A fitted model's guesses for possibly hypothetical materials (not calculations).

AlAsP (P fraction 0.625)/Al0.6875Ga0.3125As0.4375P0.5625 heterojunction, strained to GaP (001); ML-HSE06 + spin-orbit coupling (remark: this method failed a lab check); hole barrier from the first layer into the second -0.2 eV